{"formula": "BaIr3Sn2", "sg": "P6/mmm", "xc": "ML-r²SCAN", "estimated band gap Eg [eV]": 0.0}